# Properties predicted by machine learning for materials that may not exist

## tetragonal Al₃Zn₅Ag₇Ru₂O₁₇ (P4/nmm, No. 129)
ML-DFT-r2SCAN results
estimated band-gap energy: 0.05 eV

## tetragonal AlGe₂BO₇ (P4̄m2, No. 115)
ML-DFT-r2SCAN results
estimated band-gap energy: 3.80 eV

## La14MgMn2Fe6Sn (P4/mmm)
ML-DFT-r2SCAN results
estimated band-gap energy: 0.00 eV

## monoclinic PtAsSe₄ (C2/m, No. 12)
ML-r²SCAN+rVV10 results
estimated band-gap energy: 0.00 eV

## monoclinic Sr₃Ta₃IrW₂O₁₈ (C2/m, No. 12)
ML-r²SCAN+U results
estimated band-gap energy: 1.63 eV

## rhombohedral ZnGa₂Al₄ (R3̄m, No. 166)
ML-DFT-r2SCAN results
estimated band-gap energy: 0.00 eV

## cubic Y₃AlBi₄O₁₂ (Ia3̄, No. 206)
ML-DFT-r2SCAN results
estimated band-gap energy: 3.08 eV

## monoclinic SrSbO₂F (P2₁/m, No. 11)
ML-DFT-r2SCAN results
estimated band-gap energy: 3.26 eV